Surrogate-model predictions for materials that may not exist:

Crystal	Symmetry	Theory	Remark	Highest-frequency Γ mode without LO–TO splitting [cm⁻¹]
orthorhombic NaCuVO₄	Imma, No. 74	ML-DFT (r2SCAN)	without LO-TO splitting	892